Estimates, from a fitted model

# ML-estimated fusion temperature [K]; ML-estimated polycrystalline bulk modulus [GPa]; ML-estimated thermal conductivity [W/(m K)]; ML-estimated enthalpy of formation ΔH_f [eV per atom]
B2Te: 1700, 75, 53, -0.05
Sn2Se7: 800, 27.4, 1.5, -0.29
NiZn2 (No. 12): 1100, 123, 68, -0.24
Al6Si2O13: 2000, 181, 10, -3.39
Mg2VBiS6: 1200, 37.3, 0.9, -1.01
RbLuF4: 1300, 48.5, 2.2, -3.94
Te2WS6: 780, 24.8, 1.9, -0.24
Rb9BiTe6: 1000, 14.7, 0.53, -1.02
TlPbAsSe4: 690, 22.1, 0.46, -0.27
BaBrCl: 1100, 31.6, 1.0, -2.83
KNiI3: 840, 16.0, 0.76, -0.84
Cd2Au: 760, 74, 100, -0.15
Ga5Nd0.03O12Pr2.97 (Ia-3d): 2000, 164, 6.3, -2.86
TeCl2 (Pnma): 480, 15.3, 1.2, -0.51
Ba2Fe3Se2: 1400, 51, 1.3, -0.96
ordered Cs0.75Rb0.25F (No. 167): 960, 25.7, 0.66, -2.87